# Estimates from a network trained on simulations

With ML-r²SCAN+rVV10, we obtain for Ge2AsH4F13 [#12] an enthalpy of formation of -2.08 eV/atom.
Calculations on NaCoF6 [#166] with ML-r²SCAN+U yield a conduction-band effective mass of 11.6 m₀.
Calculations on the In0.625Al0.0625Ga0.3125P/Al0.8125Ga0.1875As0.125P0.875 interface on a (001) GaAs0.375P0.625 substrate with ML-HSE06+SOC (remark: this method failed a lab check) yield a conduction band offset ΔEc (positive if lower in the first layer) of -0.25 eV.
With an ML model of a dielectric-dependent hybrid+SOC, we obtain for the Ba0.5Pb0.5Hf0.5Ti0.5O3/LaLuO3 interface on a (001) BaSnO3 substrate (remark: this method failed a lab check) a valence band offset ΔEv (positive if lower in the second layer) of 0.11 eV.
Calculations on melt-quenched amorphous Al0.81Si0.17Ba0.02O0.888N0.458 with ML-r²SCAN+rVV10 (remark: a learned potential made the glass) yield a mass density of 3.15 g/cm3.
Calculations on the MgZn2S3(010) surface [#9] (from the bulk band edges) with ML-r²SCAN+rVV10 yield an ionization potential (IP) of 6.48 eV.
Calculations on Ge migration by the vacancy mechanism in Ca4La3ZnGe10 [Fddd] (path: the easiest) with ML-r²SCAN on a learned potential's paths yield a migration barrier of 0.70 eV.
Calculations on NaLaMgTeO6 [#4] with ML-r2SCAN yield a high-frequency dielectric constant of 3.60.
With ML-r²SCAN+rVV10, we obtain for the CoSb2Te5(01-12) surface [#166] a specific surface energy of 0.37 J/m^2.
Calculations on the AsTe(110) surface [#225] with ML-r2SCAN yield a vacuum work function of 4.49 eV.
With ML-r2SCAN, we obtain for Nb2Co3Ru3 [#47] a bulk modulus of 228 GPa.
With ML-r2SCAN, we obtain for Lu3Pd in contact with a-HfO2, with 7 interfacial O atoms per nm² (remark: a learned potential made the glass) an unrelaxed work of separation of 4.09 J/m^2.
With ML-r²SCAN+rVV10, we obtain for amorphous La61Bi29Sc10 oxide (remark: a learned potential made the glass) a formation energy relative to the pure elements of -2.99 eV/atom.
With ML-r²SCAN+U, we obtain for CaMn(AsO4)2 [C2/m] a hole effective mass mp* of 3.5 m₀.
Calculations on SnGe2I6 [#162] with ML-r²SCAN+rVV10 yield an enthalpy of formation of -0.37 eV/atom.
With an ML model of the study of adsorption in HSE06+D4 (starting from r²SCAN+rVV10's structures), we obtain for the AgLuSe2(10-14) surface [#166] an energy change on hydrogen adsorption using the HSE06 hybrid functional with Grimme's D4 dispersion of 1.45 eV.
Calculations on a MgIr2/ZnTe (110) Schottky junction with ML-r²SCAN with HSE06 band edges (remark: this method failed a lab check) yield a ΦBn of 0.97 eV.
Calculations on a tetragonal AgAlSe2 (101)/orthorhombic Cs2P3 (111) junction, coincidence cell 2 with ML-r²SCAN+rVV10 with HSE06 band edges yield a valence band offset ΔEv (positive if lower in the substrate) of -1.57 eV.
Calculations on the Mn2PdBr6(001) surface [#14] (from the bulk band edges) with ML-HSE06 yield an ionization potential (IP) of 7.17 eV.
Calculations on the (11-1) surface of Y2WO6 [P2/c] (from the bulk band edges) with ML-r2SCAN yield an ionization potential (IP) of 7.12 eV.
With ML-r²SCAN+rVV10 with HSE06 band edges, we obtain for a tetragonal AgGaS2 (101)/X1-La2SiO5 (100) junction a valence band offset ΔEv (positive if lower in the substrate) of 1.61 eV.
With ML-r2SCAN, we obtain for MgAu2O4 [#82] a bulk modulus of 97 GPa.
With ML-r2SCAN, we obtain for a dilute Se impurity in Nb a solution energy referenced to the solute's elemental chemical potential of -0.81 eV.
With ML-r2SCAN, we obtain for the (010) surface of Mg8Pd2Sn [Imm2] a vacuum work function of 3.69 eV.